Cs₂GaO₄ (space group No. 62) | ML-r2SCAN+U | highest zone-center longitudinal optical phonon frequency: 893 cm^-1
SiO₂(100) (P4₁2₁2) on a SiC(110) (F4̄3m) substrate | ML-r2SCAN+rVV10 | minimum interfacial distance: 1.61 Å